Surrogate-model predictions for possibly hypothetical materials (not first-principles results).

CaMn2Co5 (space group Cmcm); ML-r2SCAN; predicted energy gap: 0.00 eV
interface of InAlP (In fraction 0.3125) with InAlAs (In fraction 0.625) on AlSb(001); ML-HSE06+SOC (remark: this method failed a lab check); CBO (In0.625Al0.375As relative to In0.3125Al0.6875P): -0.19 eV
SbI3 (0001)/YInO3 (10-10) heterojunction; ML-r2SCAN+rVV10 with HSE06 band edges; VBO (SbI3 relative to YInO3): 0.02 eV
ZnGeAs2 (space group I-42d), Ge on As's site; ML-r2SCAN with HSE06 band edges (remark: further charges may be stable); trap level E_t − E_v (0/-): 0.14 eV
GdGaO3 (001)/Ba3As14 (010) heterojunction; ML-r2SCAN+rVV10 with HSE06 band edges (remark: 4f levels left out); VBO (GdGaO3 relative to Ba3As14): -2.42 eV
Si0.9Lu0.1O1.42N0.35/Si interface; ML-r2SCAN with hybrid band edges (remark: a learned potential made the glass; this method failed a lab check); conduction band discontinuity (Si0.9Lu0.1O1.42N0.35 relative to Si): 2.45 eV
Ta3VNi20Ge4 (space group P4/mmm), (110) surface plane; ML-BEEF-vdW, on RPBE's structures; BEEF-vdW adsorption energy of CO: -1.78 eV
Ba4PbF10 (space group P-1); ML-r2SCAN; heat of formation: -3.80 eV/atom
cadmium diphosphide (space group I4122), sulfur-for-phosphorus substitution (S_P); ML-r2SCAN with HSE06 band edges (remark: further charges may be stable); trap level E_t − E_v (+/0): 1.38 eV
ScRh/AlAs (001) Schottky junction; ML-r2SCAN; energy per unit interface area: 0.68 J m⁻²
KLiAl2CoCl9 (space group C2); ML-r2SCAN+U+rVV10; predicted energy gap: 3.10 eV
melilite-type Ba2CoSi2O7; ML-r2SCAN+U; shear elastic modulus: 40.4 GPa
TiGe2O6 (space group P42/mnm), barium in an interstitial position (Ba_i); an ML model of the study of a defect (r2SCAN, against HSE06's band edges) (remark: further charges may be stable); defect formation enthalpy at mid-gap E_F under the growth conditions most favourable to the defect: 7.77 eV
Sr4AuSi (space group P4/mmm); ML-r2SCAN+rVV10; heat of formation: -0.43 eV/atom
Na3LaZn3TeBr10 (space group P2/c); ML-r2SCAN+rVV10; heat of formation: -1.45 eV/atom
Ag (111)–valentinite-type Sb2O3 (100) interface; ML-r2SCAN+rVV10 (remark: this method failed a lab check); ideal work of separation (W_sep): 0.36 J m⁻²
Sc6Al11Fe3Ag4 (space group R-3m), (02-21) surface; ML-r2SCAN; WF: 3.95 eV
Na3Cd2I2Cl5 (space group I4/mmm); ML-r2SCAN; predicted energy gap: 2.51 eV
C5H5ICuN3O2 (space group P2221); ML-r2SCAN+rVV10; effective mass of holes: 4.9 m₀
SnSeNH (space group C2/m); ML-r2SCAN+rVV10, quasi-harmonic to first order; r2SCAN-calculated average linear thermal expansivity at T = 300 K: 13.9 10⁻⁶/K
HfTh2Te2Se4 (space group P-3); ML-r2SCAN and r2SCAN+rVV10; static k value: 19.1
Cs2RbBi2Cl9 (space group P321); ML-HSE06; predicted energy gap: 3.90 eV
amorphous titanium germanium silicon oxide (Ti0.83Ge0.13Si0.04O2); ML-r2SCAN (remark: a learned potential made the glass); ε_s: 23.7
Zr12BC6O5 (space group P-3m1), (11-22) surface plane; an ML model of the study of adsorption in HSE06+D4 (starting from r2SCAN's structures); adsorption energy of hydrogen from HSE06 with the D4 dispersion correction: -0.97 eV